Estimated by a model fitted to DFT

- indium gallium zinc oxide (InGaZnO₄) (#10), (Zn_Ga + Zr_Ga) complex, ordered arrangement of the alloy atoms: ML-HSE06 (remark: shallow levels aren't counted) transition level above valence band (+1/0) 0.26 eV
- gallium mononitride (GaN), (Hf_Ga + Re_Ga) complex: estimated HSE06 (remark: shallow levels aren't counted) transition level above valence band (+1/0) 2.54 eV
- ferroelectric orthorhombic hafnium(IV) oxide, (Si_O + Ta_Hf) complex: ML-HSE06 (remark: shallow levels aren't counted) transition level below conduction band (-3/-4) 0.47 eV
- A-lanthanum sesquioxide, (Ge_La + Beᵢ) complex: surrogate HSE06 (remark: shallow levels aren't counted) transition level above valence band (+3/+1) 3.11 eV
- sapphire (aluminum(III) oxide), aluminum-site copper adjacent to a vanadium interstitial: estimated HSE06 binding energy (positive if they attract) (Cu_Al(-2) + vanadium_i(+2) → Cu_Al–vanadium_i(0)) 2.85 eV
- C (Fd-3m), Al on C's site next to interstitial O: surrogate HSE06 binding energy (positive if they attract) (between neutral defects) 2.07 eV
- quartz (silicon(IV) oxide) (#154), (Fᵢ + Siᵢ) complex: ML-HSE06 binding energy (positive if they attract) (F_i(-1) + Si_i(+2) → F_i–Si_i(+1)) 3.46 eV
- titanium(IV) oxide (TiO₂) (#141), interstitial arsenic diffusion, anatase, singly positive: ML-HSE06 migration barrier 1.02 eV
- wurtzite AlN (P63mc), Mn on Al's site next to Na on Al's site: ML-estimated HSE06 (remark: shallow levels aren't counted) transition level above valence band (-1/-2) 2.4 eV
- zinc-blende InP (F-43m), Ga on P's site next to N on P's site: ML-estimated HSE06 binding energy (positive if they attract) (Fermi level at the conduction band's bottom) 0.19 eV
- 2H-moly disulfide, (Beᵢ + Niᵢ) complex: surrogate HSE06 binding energy (positive if they attract) (Be_i(+2) + Ni_i(0) → Be_i–Ni_i(+2)) 0.09 eV
- boron nitride (BN) (#216), (Na_B + W_B) complex: ML-HSE06 binding energy (positive if they attract) (Na_B(-2) + W_B(+2) → Na_B–W_B(0)) 2.99 eV
- HfSiO4 (I41/amd), Cd on Si's site next to Mn on Hf's site: estimated HSE06 (remark: shallow levels aren't counted) transition level above valence band (+1/0) 0.87 eV
- sinoite (disilicon dinitride oxide), (Ca_Si + Mg_Si) complex: ML-predicted HSE06 binding energy (positive if they attract) (Ca_Si(0) + Mg_Si(-1) → Ca_Si–Mg_Si(-1)) 1.39 eV
- zinc telluride (ZnTe), (Cl_Te + Kᵢ) complex: ML-predicted HSE06 binding energy (positive if they attract) (Fermi level at the conduction band's bottom) 0.66 eV
- cubic yttrium sesquioxide (#206), (N_O + N_O) complex: surrogate HSE06 binding energy (positive if they attract) (Fermi level at the conduction band's bottom) -0.26 eV